crystal	symmetry	case	functional	remark	result
InAlP (87.5% In)/In0.3125Ga0.6875As0.9375P0.0625 heterostructure grown on GaAs0.5Sb0.5(001)	-	-	ML-HSE06+SOC	this method failed a lab check	VBO (first layer − the second layer) -0.5 eV
orthorhombic Ca2HgP2	Cmc21, orthorhombic	-	ML-HSE06	-	high-frequency dielectric constant ε∞ 9
Zr(0001)/ZrO2(100) (polar orthorhombic hafnia type)	-	-	ML-r2SCAN+rVV10 with HSE06 band edges	-	electron Schottky barrier 1.1 eV
V3Sn on 4H-SiC(0001)	-	-	ML-r2SCAN	-	interfacial energy σ 1.6 J/m²
orthorhombic Tl2CaSe2	Ibam, orthorhombic	(010) surface	ML-r2SCAN	-	E_surf 0.1 J/m²
a-TiO2–Al2O3–WO3 (61.3 mol% TiO2, 15.6 mol% Al2O3, 23.1 mol% WO3)	-	-	ML-r2SCAN	a learned potential made the glass	static relative permittivity 17
fcc Al(110) on a tetragonal Nb4N5(001) substrate	-	-	ML-r2SCAN+rVV10	this method failed a lab check	work of separation 1.7 J/m²
orthorhombic Li6LaAs3	Pnma, orthorhombic	-	ML-r2SCAN	-	total (electronic + ionic) dielectric constant 22
triclinic Ba2Te3	P-1, triclinic	(11-1) surface, from the bulk band edges	ML-r2SCAN+rVV10	-	ionization potential (IP) 4.6 eV
monoclinic Pd2Ge3O8	C2/m, monoclinic	vacancy-mediated oxygen self-diffusion, ion charge: -2, path: the easiest	ML-HSE06 on a learned potential's paths	-	diffusion energy barrier 1.1 eV
tetragonal CdSi7P2	I-4m2, tetragonal	Si_{P}	ML-HSE06	further charges may be stable	(0/+) thermodynamic transition level above the valence band edge 0.1 eV
triclinic ordered Cu2SiSe0.5S2.5	P1, triclinic	-	ML-r2SCAN	-	B0 86 GPa